Surrogate-model predictions

## SiC [F-43m], Ti migration by the vacancy mechanism, 3C, on Si's site, paired with a vacancy of Si, charge -2
ML-predicted DFT-HSE06 results
migration barrier: 4.08 eV

## ZrO2 [P21/c], vanadium migration by the interstitial mechanism, monoclinic, charge +1
estimated DFT-r2SCAN results
migration barrier: 2.7 eV